Estimated by a model fitted to DFT

Calculations on P on O's site next to Zr on Hf's site in monoclinic HfO2 in P21/c with ML-DFT-HSE06 (remark: shallow levels aren't counted) yield a (3+/+) defect level above the top of the valence band of 2.38 eV. Calculations on the (F_i–Fe_i) defect complex in 4H-SiC with estimated DFT-HSE06 (remark: shallow levels aren't counted) yield a (3+/2+) defect level above the top of the valence band of 0.03 eV.